Rough figures, taken from calculations and perturbed at random

compound	space group	case	functional	remark	result
alpha-Al2O3	No. 167	Zr(Al)–Cl(O) pair	approximate HSE06	some electrons of Cl_O–Zr_Al(-3) may be the host's own; the host may rearrange around Cl_O(-1)	pair binding energy for (Cl(O)–Zr(Al))′′′ from Cl(O)′ + Zr(Al)′ + e⁻ (positive = bound) 0.89 eV
hexagonal BN	-	C(N)–C(N) pair	approximate HSE06	-	(-1/-2) charge transition level above the VBM 3.35 eV
aluminum nitride (AlN)	-	Sc(Al)–Ge(Al) pair	approximate HSE06	some electrons of Ge_Al–Sc_Al(-2) may be the host's own	(-1/-2) charge transition level above the VBM 5.23 eV
monoclinic HfO2	P21/c	Lu on Hf's site next to Ti on Hf's site	approximate HSE06	-	pair binding energy for (Lu(Hf)–Ti(Hf))′′′ from Lu(Hf)′ + Ti(Hf)′′ (positive = bound) -0.59 eV
gallium nitride (GaN)	-	Mn(Ga)–C(N) pair	approximate HSE06	-	pair binding energy for (C(N)–Mn(Ga))^× from C(N)′ + Mn(Ga)^• (positive = bound) 1.86 eV
2H-MoS2	-	H(i)–Nb(Mo) pair	approximate HSE06	-	pair binding energy for E_F at the CBM (positive = bound) 0.04 eV
α-quartz SiO2	P3221	P on Si's site next to a vacancy of Si	approximate HSE06	P_Si–v_Si(-1) has rearranged away from the named sites; the host may rearrange around P_Si–v_Si(-1)	pair binding energy for E_F at midgap (positive = bound) 3.09 eV
rhombohedral perovskite LaAlO3	-	V(La)	approximate HSE06	-	(-2/-3) charge transition level above the VBM 0.77 eV
ordered Hf0.5Zr0.5O2	No. 7	Sr(Hf), chemically ordered alloy	approximate HSE06	-	(0/-2) charge transition level below the CBM 4.36 eV
ZrSiO4	I41/amd	Al on Si's site next to P on Si's site	approximate HSE06	-	pair binding energy for (Al(Si)–P(Si))^• from Al(Si)^× + P(Si)^• (positive = bound) -0.05 eV